{"formula": "monoclinic FeBi3P3", "sg": "P21/c, No. 14", "xc": "ML-r2SCAN+rVV10", "E_form [eV per atom]": 0.02}
{"formula": "orthorhombic MgRuAs", "sg": "Pnma, No. 62", "case": "(012)-oriented surface", "xc": "an ML model of the study of adsorption in HSE06 (starting from r2SCAN+rVV10's structures)", "HSE06 ΔE_ads(H) [eV]": -0.81}
{"formula": "cubic Ca2Pd6Al", "sg": "Fm-3m, No. 225", "xc": "ML-HSE06", "predicted E_gap [eV]": 0.00}
{"formula": "triclinic C15H9NO2", "sg": "P-1, No. 2", "case": "(10-1)-oriented surface", "xc": "ML-r2SCAN", "E_ads(F) from r2SCAN [eV]": 0.25}
{"formula": "tetragonal TbCo4P2", "sg": "P42/mnm, No. 136", "xc": "ML-r2SCAN", "remark": "4f levels left out", "predicted E_gap [eV]": 0.00}
{"formula": "trigonal SrMgCu2Si2", "sg": "P312, No. 149", "case": "(10-12)-oriented surface", "xc": "ML-r2SCAN", "electron work function [eV]": 3.70}
{"formula": "amorphous Si0.96Al0.04O1.98", "xc": "ML-r2SCAN", "remark": "a learned potential made the glass", "εs": 3.84}
{"formula": "monolayer SnS2 on ZrC(100)", "xc": "ML-r2SCAN+rVV10 with HSE06 band edges", "remark": "this method failed a lab check", "Schottky barrier height for electrons [eV]": 0.14}